CaLaRhSb (P42/mnm) by ML-r2SCAN -> estimated fundamental gap including spin–orbit effects 0.0 eV
triclinic CsF$_{6}$W (P$\bar{1}$) by ML-r2SCAN+U -> estimated fundamental gap including spin–orbit effects 2.0 eV